Estimated by a model fitted to DFT

Q: What does ML-r2SCAN+rVV10 give for Im-3m Fe(110) on P4/mmm NbRu(110)?
A: The separation work is 4.94 J m-2.

Task: estimate the ML-r2SCAN+rVV10 result for YbSi2(10-11) (P6/mmm) on top of CoSi2(111) (Fm-3m).
Answer: separation work 2.01 J m-2

Q: What does ML-r2SCAN+rVV10 give for Bi(01-15) (R-3m) on top of HgIn(11-20) (R-3m)?
A: The separation work is 0.77 J m-2.

Q: What does ML-r2SCAN+rVV10 give for Ti3AlC(100) (Pm-3m) on top of PtAs2(100) (Pa-3) (remark: this method failed a lab check: work of separation)?
A: The separation work is 2.74 J m-2.

Task: estimate the ML-r2SCAN+rVV10 result for P6/mmm TiB2(0001) on Fd-3m Si(100) (remark: this method failed a lab check: work of separation).
Answer: separation work 4.1 J m-2

Task: estimate the ML-r2SCAN+rVV10 result for DyH2(111) (Fm-3m) on top of CoGa3(001) (P42/mnm).
Answer: separation work 2.04 J m-2

Q: What does ML-r2SCAN+rVV10 give for Pd(001) on TaN-ended Ta2N(11−21) (ε-Fe2N structure) (remark: this method has passed no lab check, and failed one on pairs that react)?
A: The ideal work of separation (W_sep) is 4.65 J m-2.

Q: What does ML-r2SCAN+rVV10 give for ScRh3(111) (Pm-3m) on top of TaO2(101) (P42/mnm)?
A: The separation work is 3.63 J m-2.

Q: What does ML-r2SCAN+rVV10 give for Ta3AlC2(0001) (P63/mmc) on top of Cu3TaSe4(110) (P-43m) (remark: this method failed a lab check: work of separation)?
A: The separation work is 1.72 J m-2.

Task: estimate the ML-r2SCAN+rVV10 result for Pnma TiSi(001) on Fm-3m ErSb(100).
Answer: separation work 1.48 J m-2

Task: estimate the ML-r2SCAN+rVV10 result for CdZnTe2(100) (P-4m2) [zincblende (110)] on top of MgF2(110) (P42/mnm).
Answer: separation work 0.52 J m-2

Q: What does ML-r2SCAN+rVV10 give for MnO(100) (Fm-3m) on top of Pr2O2Te(103) (I4/mmm)?
A: The separation work is 0.86 J m-2.

Q: What does ML-r2SCAN+rVV10 give for P63/mmc TaS2(0001) on Pnnm RuSb2(010) (remark: this method failed a lab check: work of separation)?
A: The separation work is 0.89 J m-2.

Task: estimate the ML-r2SCAN+rVV10 result for P63/mmc Ti(10-10) on Pm-3m HoTl(111).
Answer: separation work 2.94 J m-2

Q: What does ML-r2SCAN+rVV10 give for TiRu(110) (Pm-3m) on top of RbLaO2(10-14) (R-3m) (remark: this method failed a lab check: work of separation)?
A: The separation work is 1.06 J m-2.

Q: What does ML-r2SCAN+rVV10 give for ScPt3(110) (Pm-3m) on top of YNiBi(110) (F-43m) (remark: this method failed a lab check: work of separation)?
A: The separation work is 3.14 J m-2.

Q: What does ML-r2SCAN+rVV10 give for NbAu2(10-10) (P6/mmm) on top of Ba3SnO(110) (Pm-3m)?
A: The separation work is 1.74 J m-2.

Task: estimate the ML-r2SCAN+rVV10 result for YPtSb(100) (F-43m) on top of LaBr3(11-20) (P63/m).
Answer: separation work 0.55 J m-2

Task: estimate the ML-r2SCAN+rVV10 result for C2/m TaAs2(10-1) on P42/mnm CrO2(100).
Answer: separation work 1.14 J m-2

Task: estimate the ML-r2SCAN+rVV10 result for P6/mmm ScB2(0001) on P4/mmm MnPt(101).
Answer: separation work 4.59 J m-2

Task: estimate the ML-r2SCAN+rVV10 result for P21/c Co2Al9(001) on Fm-3m CsF(110) (remark: this method failed a lab check: work of separation).
Answer: separation work 0.81 J m-2

Task: estimate the ML-r2SCAN+rVV10 result for GaSb(100) (F-43m) on top of Na3As(0001) (P63/mmc).
Answer: separation work 0.94 J m-2

Q: What does ML-r2SCAN+rVV10 give for Ti5Te4(110) (I4/m) on top of IrF3(10-14) (R-3c) (remark: this method failed a lab check: work of separation)?
A: The separation work is 2.24 J m-2.

Q: What does ML-r2SCAN+rVV10 give for PtSb(10-10) (P63/mmc) on top of SnSe(010) (Cmcm) (remark: this method failed a lab check: work of separation)?
A: The separation work is 0.48 J m-2.